Values estimated by a neural network for real and hypothetical materials (not simulated directly)

Fe<sub>12</sub>Mo<sub>3</sub>WO<sub>24</sub> (C2) by ML-r²SCAN+U => J<sub>s</sub> 0.314 T
Mo<sub>7</sub>WS<sub>14</sub>O<sub>2</sub> (C2/m), H at the S position by ML-r²SCAN+rVV10, against HSE06's band edges => energy separation between the deepest defect level and the nearest band edge 0.425 eV
Zr2TiNb3Ge12 (P1) by ML-DFT-r2SCAN => spectral reflectance R(λ) at 550 nm 55.0 %
Bi<sub>14</sub>WO<sub>24</sub> (I4/m) by ML-r²SCAN shifted to the HSE06 gap + spin-orbit coupling => direct absorption onset at α = 10 μm⁻¹ 3.53 eV
Li<sub>5</sub>Zn<sub>2</sub>Ge<sub>3</sub>I<sub>15</sub> (Amm2) by ML-r²SCAN+rVV10 and r²SCAN => largest effective e<sub>31</sub> of a substrate-clamped film 0.244 C/m2
RbAg<sub>2</sub>NbS<sub>4</sub> (I222) by ML-r²SCAN+rVV10 shifted to the HSE06 gap => direct-transition absorption coefficient α(589 nm) 0.5 per μm
VFe<sub>14</sub>Ir (Cmmm) by ML-DFT-r2SCAN => DOS(E<sub>F</sub>) 0.536 per eV per atom
V5Se8 (C2/m) by ML-r²SCAN+rVV10 => magnitude of the spin polarisation of the Fermi-level density of states 91.6 %